Estimated by a model fitted to DFT

When YGe3 (010)/BeTe (100) is calculated with ML-r2SCAN+rVV10 (remark: this method failed a lab check: work of separation), the interface separation energy is 1.97 J/m^2.

When CuAu (101)/Ni3S2 (10-11) is calculated with ML-r2SCAN+rVV10, the interface separation energy is 1.52 J/m^2.

When R-3m PdCoO2(0001) on Pbca PdSe2(001) is calculated with ML-r2SCAN+rVV10 (remark: this method failed a lab check: work of separation), the interface separation energy is 2.48 J/m^2.

We ran ML-r2SCAN+rVV10 on MgAu (100)/Zr2Ni (211) and found that its interface separation energy is 3.06 J/m^2.

We ran ML-r2SCAN+rVV10 on R-3m NaRhO2(10-14) on P63/mmc BaAgSb(11-20) and found that its interface separation energy is 1.1 J/m^2.

When the rock salt-type NaF (110)/La (001) interface is calculated with ML-r2SCAN+rVV10 (remark: this method failed a lab check: a work of adhesion's change between two substrates), the work of interfacial separation per unit area is 0.74 J/m^2.

We ran ML-r2SCAN+rVV10 on TiSe (10-10)/LuTaO4 (11-1) (remark: this method failed a lab check: work of separation) and found that its interface separation energy is 1.03 J/m^2.

When LaH2 (110)/Ni (100) is calculated with ML-r2SCAN+rVV10, the interface separation energy is 2.14 J/m^2.